Predictions of a model fitted to DFT for materials that may not exist

Zr₁₂CuSb₃Rh₂ [P1] / ML-r2SCAN / D(EF) with spin-orbit interaction: 0.84 per eV per atom